# A fitted model's guesses for known or invented materials (not first-principles results)

MnZr2S6 [C2/m, #12] by ML-r2SCAN+rVV10 -> spin polarization P of the electric current 88 %
Sc5Zn2Ga2Fe12Ir3 [I-4m2, #119] by ML-r²SCAN -> spin polarization P of the electric current 49 %
NiBZn [C2/m, #12] by ML-r²SCAN -> spin polarization P of the electric current 19 %
Ru3Fe2In3 [P-62m, #189] by ML-r²SCAN -> spin polarization P of the electric current 31 %
MnPd3Ni4 [P4/mmm] by ML-r²SCAN -> spin polarization P of the electric current 57 %
Ni2PdS4 [Fd-3m] by ML-r²SCAN -> spin polarization P of the electric current 29 %
TiVCo2Ge8 [P2_1/m, #11] by ML-r²SCAN -> spin polarization P of the electric current -1 %
Cu2NiAl [P4/mmm] by ML-r²SCAN -> spin polarization P of the electric current 18 %
Pt3CrNi [C2/m, #12] by ML-r²SCAN -> spin polarization P of the electric current 12 %
ScMgRuCu [F-43m, #216] by ML-r²SCAN -> spin polarization P of the electric current 4 %
CrNi9Ge2 [P4/mmm, #123] by ML-r²SCAN -> spin polarization P of the electric current 20 %
Li2Mn5Cu3W3Se16 [Cmmm, #65] by ML-r²SCAN -> spin polarization P of the electric current 76 %
Cu3RuIr4 [P4/mmm, #123] by ML-r²SCAN -> spin polarization P of the electric current 3 %
Sc2Mn2CuSe7 [I-42m] by ML-r²SCAN -> spin polarization P of the electric current 96 %
Cr5Te [P4/mmm] by ML-r²SCAN -> spin polarization P of the electric current 13 %
Cr2Ni3Pt4 [C2/m, #12] by ML-r²SCAN -> spin polarization P of the electric current 12 %